Rough figures, taken from calculations and perturbed at random.

The value we adopt for the approximate HSE06 hybrid DFT E_bind for Fermi level at the host's own trapped hole's level (> 0 is attractive) of the tin–hafnium complex (Sn_{Ga}–Hf_{Ga}) in beta-gallium oxide (C2/m) is about -0.6 eV.
Note on a Σ17(410) copper grain boundary with oxygen replacing the host atom at the roomy site: energy of segregation per defect with approximate HSE06 (Ansatz, on a learned potential's structure, mesh ang: 32) is -0.68 eV.
The approximate PBE0 triple donor level (3+/2+) above Ev for the gallium–carbon complex (Ga_{In}–C_{O}) in cubic indium oxide is about 2.87 eV.
Approximate HSE06 hybrid DFT predicts the metastable double acceptor level (-/2-) below Ec for the indium–barium complex (In_{Hf}–Ba_{Hf}) in baddeleyite-type hafnium oxide (remark: the host may rearrange around Ba_Hf–In_Hf(-1)) to be 3.58 eV.
Property: E_seg at the most stable site; system: Mg in W at 900 K; approximate r2SCAN meta-GGA value: about -0.86 eV.
Going by approximate HSE06 hybrid DFT, the partition energy ΔE_part (in Ge relative to in Si) for substitutional C on Ge or Si sites at the Ge/Si(001) interface (1.69×10¹⁴ atoms/cm²) should be 0.23 eV.
If you need the vacancy formation energy E_f for diffusion of titanium-site aluminum via titanium vacancies in hcp titanium (P6_3/mmc), approximate r2SCAN meta-GGA gives 2.52 eV.
Here the valence band offset of the first layer with respect to the second layer for β-Al0.25Ga1.75O3/β-Al1.25Ga0.75O3, pseudomorphic on β-Al1.25Ga0.75O3(001) (remark: this method failed a lab check: barrier for holes) is given by approximate dielectric-dependent hybrid+SOC as 0.27 eV.
According to approximate HSE06 hybrid DFT, the acceptor level (0/-) below Ec for a vacancy of O next to interstitial H in monoclinic ZrO2 (P21/c) (remark: the atom fills the vacancy) equals about 0.09 eV.
Using approximate r²SCAN+rVV10 with HSE06 band edges, we find that the valence band offset of the film with respect to the substrate for cuprous oxide (110)/XeIF7 (112) is about 2.9 eV.
For a system consisting of the W Σ3(112) GB with interstitial H (site 3) and substitutional P (small-volume site), the approximate r²SCAN (VASP, on a learned potential's structure, cutoff ev: 450, mesh ang: 32, semicore: True) energy of segregation per defect is about -0.52 eV.
Based on approximate r2SCAN meta-GGA, the E_bind for (La_{Zr}–V_{O})^+ from La_{Zr}^- + V_{O}^2+ (> 0 is attractive) for the vacancy–lanthanum complex (V_{O}–La_{Zr}) in zircon-type ZrSiO4 is estimated at about 1.40 eV.
Within approximate r²SCAN+rVV10 with HSE06 band edges, the conduction band offset of the top layer with respect to the bottom layer for MoSSe on GaGeTe comes to 0.14 eV.
The approximate HSE06 hybrid DFT data give the E_bind for neutral pair from neutral constituents (> 0 is attractive) for Te on Si's site next to Te on Si's site in diamond cubic Si (Fd-3m) as 1.21 eV.
